Formula, Theory, Remark, Electron barrier height [eV]
W (110)–monolayer PdS₂ interface, ML-r2SCAN+rVV10 with HSE06 band edges, this method failed a lab check, 1.11
RuO₂ (110)–monolayer PbI₂ interface, ML-r2SCAN+rVV10 with HSE06 band edges, this method failed a lab check, 1.17
Pt (111)–monolayer ZrS₃ interface, ML-r2SCAN+rVV10 with HSE06 band edges, this method failed a lab check, 0.32
monolayer MoS2 on ZrN(100), ML-r2SCAN+rVV10 with HSE06 band edges, this method failed a lab check, 0.23
In (001)–monolayer α-In₂Se₃ (tetrahedral In down) interface, ML-r2SCAN+rVV10 with HSE06 band edges, this method failed a lab check, 0.15
monolayer α-In2Se3 (octahedral In down) on Sc(0001), ML-r2SCAN+rVV10 with HSE06 band edges, this method failed a lab check, 0.13
TaN (100)–monolayer Sb₂Te₃ interface, ML-r2SCAN+rVV10 with HSE06 band edges, this method failed a lab check, -0.36
monolayer phosphorene on NbSe2, ML-r2SCAN+rVV10 with HSE06 band edges, this method failed a lab check, 1.33
monolayer BiOCl on Tl(0001), ML-r2SCAN+rVV10 with HSE06 band edges, this method failed a lab check, -0.42
monolayer SnO on Zn(10-10), ML-r2SCAN+rVV10 with HSE06 band edges, this method failed a lab check, 1.80
monolayer WSi2N4 on Ni(100), ML-r2SCAN+rVV10 with HSE06 band edges, this method failed a lab check, 0.42
Sb (01-12)–monolayer α-In₂Se₃ (octahedral In down) interface, ML-r2SCAN+rVV10 with HSE06 band edges, this method failed a lab check, -0.41